Neural-network predictions for materials that may not exist (not simulated directly).

Sn3P4 (Fd-3m), N on P's site
functional: ML-HSE06
remark: further charges may be stable
transition level ε(+/0) measured from the VBM: 0.01 eV